Surrogate-model predictions

ML-predicted r2SCAN+rVV10 run on SrPd2(111)/NiMnSb(111) finished: W_sep = 2.34 J m-2